Machine-learning estimates, not calculations

Calculations on Cmcm LaRh(001) on P21/c MoO2(100) with estimated r²SCAN+rVV10 yield a separation work of 1.8 J/m².